A fitted model's guesses for materials that may not exist (not calculations).

* BrCl3Cs4F4Ge2 (space group #2): ML-r2SCAN+rVV10 electron band mass 1.25 m₀
* Li2AgBr3 (space group Imm2): ML-r2SCAN+rVV10 electron band mass 0.40 m₀
* Mg3Nb2O8 (space group P-1): ML-r²SCAN electron band mass 5.9 m₀
* Rb2PbPuS4 (rubidium lead plutonium sulfide) (space group #10): ML-r2SCAN+rVV10 electron band mass 9.7 m₀